Output of a DFT surrogate for possibly hypothetical materials (not calculations).

With ML-r2SCAN meta-GGA, we obtain for Pd3Zn2Mg [P4/mmm] a reflectance at a wavelength of 633 nm of 64 %.

Calculations on PdPtTi2 [No. 38] with ML-r2SCAN meta-GGA yield a reflectance at a wavelength of 633 nm of 55 %.

With ML-r2SCAN meta-GGA, we obtain for La3In4Ga6Cu3Ag [P-4m2] a reflectance at a wavelength of 633 nm of 59 %.

With ML-r2SCAN meta-GGA, we obtain for W2Si [I4/mcm] a reflectance at a wavelength of 633 nm of 51 %.

With ML-r2SCAN meta-GGA, we obtain for Zr2Ru5SnSb2 [P4/mbm] a reflectance at a wavelength of 633 nm of 51 %.

With ML-r2SCAN meta-GGA, we obtain for Ga5InTa6 [No. 71] a reflectance at a wavelength of 633 nm of 54 %.

With ML-r2SCAN meta-GGA, we obtain for Ca3IrSi [No. 69] a reflectance at a wavelength of 633 nm of 49 %.

Calculations on CoNi4Zr [No. 216] with ML-r2SCAN meta-GGA yield a reflectance at a wavelength of 633 nm of 66 %.

With ML-r2SCAN+rVV10, we obtain for SnGe4Te5 [Immm] a reflectance at a wavelength of 633 nm of 80 %.

With ML-r2SCAN+rVV10, we obtain for AlGe4Y5 [No. 157] a reflectance at a wavelength of 633 nm of 45 %.

With ML-r2SCAN meta-GGA, we obtain for LaN3Nb2 [No. 71] a reflectance at a wavelength of 633 nm of 50 %.

With ML-r2SCAN+rVV10, we obtain for La3Sb15Sn10Zr2 [No. 216] a reflectance at a wavelength of 633 nm of 54 %.